| Compound | Symmetry | Method | Lower limit of lattice thermal conductivity [W/(m K)] |
|---|---|---|---|
| Ba3GaAs3 | Pnma | ML-r²SCAN+rVV10 | 0.415 |